Estimates for ideal, clean interfaces

We ran ML-r2SCAN+rVV10 on Pmmn TaNi3(010) on R-3m KBiS2(10-14) (remark: this method failed a lab check: work of separation) and found that its W_sep is 2.7 J/m2.

When P6222 NbSi2(0001) on I4/mmm Sr4As2O(101) is calculated with ML-r2SCAN+rVV10 (remark: this method failed a lab check: work of separation), the W_sep is 1.4 J/m2.

We ran ML-r2SCAN+rVV10 on a NiAs-type RhTe(101̄0)/hexagonal CrSb(101̄0) junction and found that its W_sep is 1.9 J/m2.

We ran ML-r2SCAN+rVV10 on a tetragonal Ag₂BaGeS₄(110)/triclinic In₄Sn₃O₁₂(100) junction and found that its W_sep is 1.4 J/m2.

We ran ML-r2SCAN+rVV10 on a B2 YAg(110)/hexagonal Zn(0001) junction and found that its W_sep is 2.1 J/m2.

When a rock-salt InTe(111)/cubic TiRu(100) junction is calculated with ML-r2SCAN+rVV10, the W_sep is 2.5 J/m2.

We ran ML-r2SCAN+rVV10 on a cubic NiAl(110)/half-Heusler YNiSb(110) junction (remark: this method failed a lab check: work of separation) and found that its W_sep is 2.1 J/m2.

When an orthorhombic CaNb₂O₄(010)/rhombohedral InF₃(011̄2) junction is calculated with ML-r2SCAN+rVV10, the W_sep is 1.7 J/m2.